compound & space group & method & result \\
\hline
CaYInBr6 (calcium yttrium indium bromide) & P-31c, no. 163 & ML-DFT-r2SCAN & high-frequency dielectric constant ε∞ (r2SCAN) 3.45 \\
LiErTe2 & R-3m & ML-DFT-HSE06 & ε_inf 7.19 \\
Ga4B2Te3S3 & Cm & ML-DFT-r2SCAN & high-frequency dielectric constant ε∞ (r2SCAN) 7.98 \\
CoZn3Sc2Mg2Se9 & P-3m1, no. 164 & ML-DFT-r2SCAN & high-frequency dielectric constant ε∞ (r2SCAN) 7.53 \\
LuB18As4 & P42/mmc, no. 131 & ML-DFT-r2SCAN & high-frequency dielectric constant ε∞ (r2SCAN) 8.9 \\
Cr3WO6 & R3 & ML-HSE06, on the structure from r²SCAN+U & ε_inf 6.05 \\
Rb3GaF7 (rubidium gallium fluoride) & Pnnm, no. 58 & ML-DFT-HSE06 & ε_inf 2.10 \\
Sn2Hf3Li3Cs2SbO14 & C2/m, no. 12 & ML-r²SCAN0 & ε_inf 3.21 \\
FeMgF5 & Immm & ML-r²SCAN+U and HSE06 & ε_inf 2.16 \\
CoGaAl2O6 & R3 & ML-r²SCANh & ε_inf 4.16 \\
Na2CuF4 & I4/mmm & ML-DFT-r2SCAN & ε_inf 2.34 \\
Bi3ScTe6 (bismuth scandium telluride) & I222, no. 23 & ML-DFT-HSE06 & ε_inf 19.5 \\
Ba2CaO3 (barium calcium oxide) & Immm, no. 71 & ML-DFT-r2SCAN & high-frequency dielectric constant ε∞ (r2SCAN) 3.91 \\
Mn4GeSe2 & P-3m1, no. 164 & ML-DFT-r2SCAN & ε_inf 8.2 \\
ScCuS2 & Pnma & ML-DFT-HSE06 & ε_inf 7.43 \\
Cd2MgV2O8 & Cmce & ML-HSE06, on the structure from r²SCAN+U & ε_inf 3.83 \\
Ac2SiO4Se & Pbca & ML-DFT-r2SCAN & ε_inf 4.43 \\
AgHg2AlSe4 (silver mercury aluminum selenide) & I-42m, no. 121 & ML-HSE06, on the structure from B3LYP & electronic contribution to the relative permittivity at the HSE06 level 7.68 \\
Rb3VSe4 (rubidium vanadium selenide) & I-43m, no. 217 & ML-r²SCAN and r²SCAN+rVV10 & ε_inf 4.33 \\
Rb3SiF7 & P4/mbm, no. 127 & ML-DFT-r2SCAN & ε_inf 2.01 \\
CrBaSbO6 & P21/m, no. 11 & ML-DFT-HSE06 & ε_inf 3.94 \\
CuZn3InS5 (copper zinc indium sulfide) & C2221, no. 20 & ML-DFT-r2SCAN & high-frequency dielectric constant ε∞ (r2SCAN) 6.38 \\
CeS2I2 & P-1, no. 2 & ML-r²SCAN and r²SCAN+rVV10 & ε_inf 6.05 \\
Li4ZnTeO6 & C2 & ML-r²SCAN and r²SCAN+rVV10 & ε_inf 3.38 \\
AgGaSb9P3S14 & P21/c, no. 14 & ML-DFT-r2SCAN & ε_inf 9.1 \\
CaGaAlTe4 (calcium gallium aluminum telluride) & I-4, no. 82 & ML-DFT-HSE06 & ε_inf 6.53 \\
PbGaF7 (lead gallium fluoride) & C2/m, no. 12 & ML-r²SCAN and r²SCAN+rVV10 & ε_inf 2.63 \\
CsYHgTe3 & Cmcm & ML-DFT-HSE06 & ε_inf 6.63 \\
C28H32CdO9 & C2, no. 5 & ML-DFT-HSE06 & ε_inf 2.65 \\
Mg7HfAl6O18 & R-3, no. 148 & ML-DFT-r2SCAN & ε_inf 3.12 \\
CaTiVP3O12 & C2, no. 5 & ML-DFT-HSE06 & ε_inf 3.17 \\
CdGaAsSe & R3m & ML-DFT-r2SCAN & ε_inf 9.5 \\